Approximate values from a learned model for materials that may not exist (not first-principles results):

1. Sr2FeOsO6 (Fm-3m), interstitial Os: ML-r2SCAN with HSE06 band edges (remark: further charges may be stable) transition level above valence band (+1/0) 1.70 eV
2. a-SiO2/(Ce,P)Ox/a-HfO2 (Ce:P = 75:25 in the interlayer): ML-DFT-r2SCAN (remark: a learned potential made the glass; this method failed a lab check; the HfO2 is largely crystalline) threshold shift -0.562 V
3. film of Rh2Si on c-BN (110): ML-DFT-r2SCAN interface energy 3.85 J/m²
4. Ag2CdSnSeS3 (Cm), Ru at the Sn position (Ru_Sn): ML-DFT-HSE06 (remark: further charges may be stable) transition level above valence band (0/-1) 0.98 eV
5. Li3NbO4 (110)/InGaO3 (10-12) heterointerface: ML-r2SCAN+rVV10 with HSE06 band edges valence offset (film less substrate) 0.47 eV
6. sodium manganese osmium selenide (Na2MnOsSe6) (Cmmm): ML-DFT-HSE06 estimated band gap 0.00 eV
7. ML TiS3 supported on Ru (0001): ML-r2SCAN+rVV10 unrelaxed work of separation 3.02 J/m²
8. Ga5SnSe3 (P-43m), (310) surface: ML-r2SCAN+rVV10 surface energy 0.46 J/m²
9. Sr5Zr4Mn3Ga6Co3Ni2 (C2/m): ML-DFT-r2SCAN formation energy -0.30 eV per atom
10. AlSb0.6875As0.3125/AlSb0.25As0.75 heterostructure on GaAs(001): ML-HSE06 with spin–orbit coupling (remark: this method failed a lab check) electron barrier from the first layer into the second 0.04 eV
11. amorphous Si9Ta12Te41Se38: ML-r2SCAN with HSE06's shift (remark: a learned potential made the glass; this method failed a lab check) estimated Tauc gap 1.02 eV
12. ZrTaCu6Rh2 intermetallic (Pmm2): ML-DFT-r2SCAN phonon-limited resistivity at 300 K 28.2 μΩ cm
13. KTiMnFe3CoS7 (Pm), (30-1) surface plane, from the bulk band edges: ML-r2SCAN+rVV10 ionization energy 5.03 eV
14. Ba2Co2CuPtO8 (C2): ML-r2SCAN+U shear modulus 34.4 GPa
15. zeta phase FeZn13, neutral Fe vacancy (V_Fe), Fe-rich regime: ML-DFT-r2SCAN formation energy 0.78 eV
16. amorphous Si68Zr17Na15 oxide: ML-r2SCAN+rVV10 (remark: a learned potential made the glass) Young's modulus 64 GPa
17. amorphous Ga0.8Al0.2O1.5 on GaAs: ML-r2SCAN with hybrid band edges (remark: a learned potential made the glass; this method failed a lab check) electron barrier 0.17 eV
18. Li2GeO3 (Cmc21), N on O's site: ML-DFT-HSE06 (remark: further charges may be stable) transition level above valence band (0/-1) 2.33 eV
19. Sc2GeSe (I41/amd), (110) surface plane: ML-r2SCAN+rVV10 surface energy 0.99 J/m²
20. P21/m TaS3(10-2) on P-62m CaP(10-10): ML-r2SCAN+rVV10 with HSE06 band edges (remark: this method failed a lab check) electron barrier 0.59 eV
21. Pt2Ge (10-10) covered by CaS (100): ML-r2SCAN+rVV10 (remark: this method failed a lab check) work of separation 1.29 J/m²
22. Ir (P63/mmc), dilute Au solute: ML-DFT-r2SCAN heat of solution from its element 1.36 eV
23. Ag2CdSiTeS3 (Cm), Al on Si's site: an ML model of the study of a defect (r2SCAN, against HSE06's band edges) (remark: further charges may be stable) defect's formation energy in mid-gap, under the growth that favours it 0.15 eV
24. Cu4ZrSe4 (P-43m): ML-DFT-r2SCAN estimated band gap 1.61 eV